Estimated by a model fitted to DFT

At the ML-predicted r2SCAN+rVV10 level, a MAX-phase Zr2InN(0001)/defect chalcopyrite ZnAl2Te4(100) junction (remark: this method failed a lab check: work of separation) shows a work of separation of 1.78 J/m². According to ML-predicted r2SCAN+rVV10, a chalcopyrite CaGeN2(001)/TiO2(112) [I41/amd] junction has a work of separation of 2.51 J/m². According to ML-predicted r2SCAN+rVV10, P63/mmc Mg(0001) on P-6m2 LiPd(0001) has a work of separation of 2.68 J/m². According to ML-predicted r2SCAN+rVV10, the TiN(001)/LiF(110) (rock salt structure) interface (remark: this method failed a lab check: a work of adhesion's change between two substrates) has a work of separation of 0.68 J/m². According to ML-predicted r2SCAN+rVV10, P4mm BaTiO3(100) on Pnma SrZrO3(010) has a work of separation of 3.06 J/m². According to ML-predicted r2SCAN+rVV10, a C15 ZrW2(111)/cubic BaO(100) junction (remark: this method failed a lab check: work of separation) has a work of separation of 1.46 J/m². At the ML-predicted r2SCAN+rVV10 level, a tetragonal Zr2Si(101)/cubic LaNi2(100) junction shows a work of separation of 3.08 J/m². At the ML-predicted r2SCAN+rVV10 level, Im-3m Nb(111) on R3m Sb2TeSe2(0001) (remark: this method failed a lab check: work of separation) shows a work of separation of 2.86 J/m². At the ML-predicted r2SCAN+rVV10 level, the RuAl(110)/V-ended V3Si(001) (A15 structure) interface (remark: this method has passed no lab check, and failed one on pairs that react) shows a work of separation of 4.21 J/m². At the ML-predicted r2SCAN+rVV10 level, a rhombohedral Y2C(10-14)/tetragonal TiAl3(112) junction shows a work of separation of 2.16 J/m². According to ML-predicted r2SCAN+rVV10, a tetragonal TiAl(101)/defect chalcopyrite ZnAl2Se4(100) junction (remark: this method failed a lab check: work of separation) has a work of separation of 1.15 J/m². According to ML-predicted r2SCAN+rVV10, a B2 YAg(110)/fcc Ac(111) junction has a work of separation of 1.75 J/m². At the ML-predicted r2SCAN+rVV10 level, a fcc Ag(100)/tetragonal AcOBr(001) junction (remark: this method failed a lab check: work of separation) shows a work of separation of 0.34 J/m². At the ML-predicted r2SCAN+rVV10 level, a monoclinic NbAs2(20-1)/trigonal CaZn2P2(0001) junction (remark: this method failed a lab check: work of separation) shows a work of separation of 0.96 J/m². According to ML-predicted r2SCAN+rVV10, an orthorhombic CaTi2O4(001)/tetragonal FePd(001) junction has a work of separation of 2.6 J/m². According to ML-predicted r2SCAN+rVV10, Pm-3m PrHg(111) on P63/mmc Nb2GaC(0001) has a work of separation of 2.83 J/m². According to ML-predicted r2SCAN+rVV10, a β-Mo2N(100)/hexagonal Hf(10-10) junction has a work of separation of 4.21 J/m². According to ML-predicted r2SCAN+rVV10, Pm-3m VTc(110) on Pm-3m SmRh(110) has a work of separation of 3.63 J/m². At the ML-predicted r2SCAN+rVV10 level, R-3m Ge4As2Te7(0001) on R-3 YI3(0001) shows a work of separation of 0.22 J/m². At the ML-predicted r2SCAN+rVV10 level, a fcc Au(110)/orthorhombic PtGe(011) junction shows a work of separation of 2.02 J/m². At the ML-predicted r2SCAN+rVV10 level, an α-MoGe2(100)/cubic ScAs(100) junction shows a work of separation of 1.28 J/m². At the ML-predicted r2SCAN+rVV10 level, an orthorhombic TiSi(001)/tetragonal CoGa3(100) junction shows a work of separation of 2.49 J/m². At the ML-predicted r2SCAN+rVV10 level, a tetragonal K2MgH4(001)/tetragonal NdOBr(001) junction shows a work of separation of 0.21 J/m². According to ML-predicted r2SCAN+rVV10, P-6m2 MoP(10-10) on Pm-3m ThRh3(110) has a work of separation of 4.2 J/m². According to ML-predicted r2SCAN+rVV10, a trigonal Ti3O(0001)/delafossite PtCoO2(0001) junction has a work of separation of 8.54 J/m². At the ML-predicted r2SCAN+rVV10 level, a hexagonal TaSi2(10-11)/cubic Fe(110) junction shows a work of separation of 4.18 J/m². According to ML-predicted r2SCAN+rVV10, an orthorhombic Ag3Sn(001)/rhombohedral CuGaO2(01-12) junction (remark: this method failed a lab check: work of separation) has a work of separation of 0.81 J/m². According to ML-predicted r2SCAN+rVV10, a trigonal SnSe2(0001)/cubic GaP(110) junction has a work of separation of 0.2 J/m². At the ML-predicted r2SCAN+rVV10 level, a tetragonal Sn(100)/cubic SrTl(100) junction shows a work of separation of 1.52 J/m². According to ML-predicted r2SCAN+rVV10, a rhombohedral CuGaO2(01-12)/cubic GaP(110) junction has a work of separation of 0.51 J/m². At the ML-predicted r2SCAN+rVV10 level, a rhombohedral RbSmSe2(10-14)/SiO2(101) [I-42d] junction shows a work of separation of 1.67 J/m². At the ML-predicted r2SCAN+rVV10 level, the Rh(001)/V-ended SrVO3(001) (cubic perovskite structure) interface (remark: this method has passed no lab check, and failed one on pairs that react) shows a work of separation of 2.16 J/m².